# Learned estimates of DFT results for real and hypothetical materials (not simulated directly)

When SnCdAg2Te2Se2 [P1] is calculated with ML-r2SCAN meta-GGA, the modulus of rigidity (G) is 13 GPa.
When AlAg2PdSc4 [R-3m] is calculated with ML-r2SCAN meta-GGA, the modulus of rigidity (G) is 35 GPa.
We ran ML-r2SCAN meta-GGA on Fe2V7Mn2Si [Pma2] and found that its modulus of rigidity (G) is 97 GPa.
When Co20Fe3B6 [Fm-3m] is calculated with ML-r2SCAN meta-GGA, the modulus of rigidity (G) is 103 GPa.